compound; theory; shortest interfacial contact distance [angstrom]
NbAs₂(101̄) [C2/m]/HfS₂(0001) [P3̄m1] interface; ML-r2SCAN+rVV10; 3.14
Re(0001) [P6₃/mmc]/SnO(001) [P4/nmm] interface; ML-r2SCAN+rVV10; 2.69
Ir(100) [Fm3̄m]/CsPbCl₃(100) [Pm3̄m] interface; ML-r2SCAN+rVV10; 2.41
TiN(100) [Fm3̄m]/ZrRu(100) [Pm3̄m] interface; ML-r2SCAN+rVV10; 2.09
TaB₂(101̄1) [P6/mmm]/GaSb(110) [F4̄3m] interface; ML-r2SCAN+rVV10; 2.17
CoSi(100) [P2₁3]/Sb(0001) [R3̄m] interface; ML-r2SCAN+rVV10; 2.52
MgWO₄(010) [P2/c]/SrSe(100) [Fm3̄m] interface; ML-r2SCAN+rVV10; 2.59
AlGaAs₂(112) [P4̄m2] [zincblende (110)]/TmNiSb(110) [F4̄3m] interface; ML-r2SCAN+rVV10; 2.35